A fitted model's guesses for materials that may not exist

Compound, Functional, Remark, Result
Si/Si0.75Ge0.25 on GaAs(001), ML-HSE06 + SOC, this method failed a lab check, band offset CBM(Si0.75Ge0.25) − CBM(Si) 0.19 eV
"interface of InP with AlAs, strained to In0.25Ga0.75As (001)", ML-HSE06 + SOC, this method failed a lab check, band offset CBM(AlAs) − CBM(InP) 0.32 eV
"interface of Ga0.6875In0.3125P with In0.125Al0.625Ga0.25P, strained to GaAs (001)", ML-HSE06 + SOC, this method failed a lab check, band offset CBM(In0.125Al0.625Ga0.25P) − CBM(In0.3125Ga0.6875P) -0.32 eV
"interface of In0.6875Al0.3125As0.9375Sb0.0625 with GaSb0.75As0.25, strained to GaSb (001)", ML-HSE06 + SOC, this method failed a lab check, band offset CBM(GaAs0.25Sb0.75) − CBM(In0.6875Al0.3125As0.9375Sb0.0625) 0.23 eV
"interface of In0.75Ga0.25As0.0625P0.9375 with Al0.125In0.875As, strained to CdS0.6875Se0.3125 (110)", ML-HSE06 + SOC, this method failed a lab check, band offset CBM(In0.875Al0.125As) − CBM(In0.75Ga0.25As0.0625P0.9375) -0.13 eV
"interface of In0.8125Ga0.1875As0.6875P0.3125 with GaP0.1875As0.8125, strained to In0.0625Al0.9375As (001)", ML-HSE06 + SOC, this method failed a lab check, band offset CBM(GaAs0.8125P0.1875) − CBM(In0.8125Ga0.1875As0.6875P0.3125) 0.46 eV
"interface of Al0.8125Ga0.1875As0.5625P0.4375 with AlP0.375As0.625, strained to AlAs (001)", ML-HSE06 + SOC, this method failed a lab check, band offset CBM(AlAs0.625P0.375) − CBM(Al0.8125Ga0.1875As0.5625P0.4375) -0.07 eV
"interface of Si with Ge0.59375Si0.40625, strained to Si0.25Ge0.75 (001)", ML-HSE06 + SOC, this method failed a lab check, band offset CBM(Si0.40625Ge0.59375) − CBM(Si) 0.53 eV
In0.875Ga0.125As/InAs0.4375P0.5625 on Zn0.375Cd0.625Se(001), ML-HSE06 + SOC, this method failed a lab check, band offset CBM(InAs0.4375P0.5625) − CBM(In0.875Ga0.125As) 0.26 eV
"interface of Mg0.375Cd0.625S with Ge0.03125Si0.96875, strained to Si (001)", ML-HSE06 + SOC, this method failed a lab check, band offset CBM(Si0.96875Ge0.03125) − CBM(Cd0.625Mg0.375S) 0.06 eV
"interface of In0.625Al0.375As0.3125P0.6875 with GaSb0.5625As0.4375, strained to InP (001)", ML-HSE06 + SOC, this method failed a lab check, band offset CBM(GaAs0.4375Sb0.5625) − CBM(In0.625Al0.375As0.3125P0.6875) -0.13 eV
"interface of In0.3125Al0.3125Ga0.375As0.5Sb0.5 with AlAs, strained to ZnSe (001)", ML-HSE06 + SOC, this method failed a lab check, band offset CBM(AlAs) − CBM(In0.3125Al0.3125Ga0.375As0.5Sb0.5) -0.05 eV
"interface of CdTe with Cd0.1875Zn0.8125Te, strained to Al0.0625Ga0.9375Sb (001)", ML-HSE06 + SOC, this method failed a lab check, band offset CBM(Zn0.8125Cd0.1875Te) − CBM(CdTe) 0.47 eV
"interface of Cd0.25Zn0.75Te with Al0.75Ga0.25As0.0625Sb0.9375, strained to GaSb (001)", ML-HSE06 + SOC, this method failed a lab check, band offset CBM(Al0.75Ga0.25As0.0625Sb0.9375) − CBM(Zn0.75Cd0.25Te) 0.10 eV
"interface of In0.3125Al0.6875As0.375P0.625 with AlP, strained to GaAs (001)", ML-HSE06 + SOC, this method failed a lab check, band offset CBM(AlP) − CBM(In0.3125Al0.6875As0.375P0.625) -0.42 eV
"interface of Ga0.6875Al0.3125Sb with In0.1875Ga0.8125As0.375Sb0.625, strained to GaSb (001)", ML-HSE06 + SOC, this method failed a lab check, band offset CBM(In0.1875Ga0.8125As0.375Sb0.625) − CBM(Al0.3125Ga0.6875Sb) -0.69 eV
"interface of Ge0.90625Si0.09375 with MgS, strained to GaAs (001)", ML-HSE06 + SOC, this method failed a lab check, band offset CBM(MgS) − CBM(Si0.09375Ge0.90625) 0.49 eV
"interface of In0.4375Ga0.5625As0.6875P0.3125 with Al0.1875Ga0.8125As0.875P0.125, strained to GaAs (110)", ML-HSE06 + SOC, this method failed a lab check, band offset CBM(Al0.1875Ga0.8125As0.875P0.125) − CBM(In0.4375Ga0.5625As0.6875P0.3125) 0.29 eV
"interface of InSb0.875P0.125 with In0.4375Al0.5625As0.125Sb0.875, strained to InP0.125Sb0.875 (110)", ML-HSE06 + SOC, this method failed a lab check, band offset CBM(In0.4375Al0.5625As0.125Sb0.875) − CBM(InP0.125Sb0.875) 0.42 eV
"interface of Al0.5625In0.4375As with Mg0.875Cd0.125Se, strained to InP (001)", ML-HSE06 + SOC, this method failed a lab check, band offset CBM(Cd0.125Mg0.875Se) − CBM(In0.4375Al0.5625As) 0.17 eV
"interface of Ga0.4375In0.5625As with In0.6875Al0.1875Ga0.125As0.5P0.5, strained to GaSb (001)", ML-HSE06 + SOC, this method failed a lab check, band offset CBM(In0.6875Al0.1875Ga0.125As0.5P0.5) − CBM(In0.5625Ga0.4375As) 0.40 eV
"interface of Ge with GaSb0.3125P0.6875, strained to Si0.96Ge0.04 (110)", ML-HSE06 + SOC, this method failed a lab check, band offset CBM(GaP0.6875Sb0.3125) − CBM(Ge) 0.08 eV
MgTe/Hg0.25Cd0.75Te on Zn0.375Cd0.625Te(001), ML-HSE06 + SOC, this method failed a lab check, band offset CBM(Hg0.25Cd0.75Te) − CBM(MgTe) -1.34 eV
"interface of Ga0.625In0.375P with AlSb0.125As0.875, strained to GaAs (001)", ML-HSE06 + SOC, this method failed a lab check, band offset CBM(AlAs0.875Sb0.125) − CBM(In0.375Ga0.625P) -0.15 eV
"interface of InAs with Mg0.625Hg0.375Se, strained to GaSb (001)", ML-HSE06 + SOC, this method failed a lab check, band offset CBM(Hg0.375Mg0.625Se) − CBM(InAs) 0.47 eV
ZnTe/Hg0.5Mg0.5Te on CdTe(001), ML-HSE06 + SOC, this method failed a lab check, band offset CBM(Hg0.5Mg0.5Te) − CBM(ZnTe) -0.54 eV
In0.0625Al0.9375As/In0.3125Ga0.6875As0.3125P0.6875 on Si0.5Ge0.5(001), ML-HSE06 + SOC, this method failed a lab check, band offset CBM(In0.3125Ga0.6875As0.3125P0.6875) − CBM(In0.0625Al0.9375As) 0.07 eV
InP0.5625Sb0.4375/In0.1875Al0.8125Sb on GaSb(001), ML-HSE06 + SOC, this method failed a lab check, band offset CBM(In0.1875Al0.8125Sb) − CBM(InP0.5625Sb0.4375) 0.91 eV
AlAs/Al0.5625Ga0.4375P0.8125Sb0.1875 on GaAs(001), ML-HSE06 + SOC, this method failed a lab check, band offset CBM(Al0.5625Ga0.4375P0.8125Sb0.1875) − CBM(AlAs) -0.09 eV
"interface of Ge0.46875Si0.53125 with Si0.6875Ge0.1875Sn0.125, strained to InP (001)", ML-HSE06 + SOC, this method failed a lab check, band offset CBM(Si0.6875Ge0.1875Sn0.125) − CBM(Si0.53125Ge0.46875) 0.08 eV
"interface of Ga0.1875In0.8125P with Al0.75Ga0.25As0.4375Sb0.5625, strained to InP (110)", ML-HSE06 + SOC, this method failed a lab check, band offset CBM(Al0.75Ga0.25As0.4375Sb0.5625) − CBM(In0.8125Ga0.1875P) 0.66 eV
"interface of CdSe0.8125S0.1875 with In0.0625Al0.25Ga0.6875Sb, strained to Zn0.9375Cd0.0625S (110)", ML-HSE06 + SOC, this method failed a lab check, band offset CBM(In0.0625Al0.25Ga0.6875Sb) − CBM(CdS0.1875Se0.8125) 0.53 eV